{"formula": "LaScAg4In2", "sg": "R-3m", "xc": "ML-DFT (r2SCAN)", "stiffness matrix element C44 [GPa]": 23}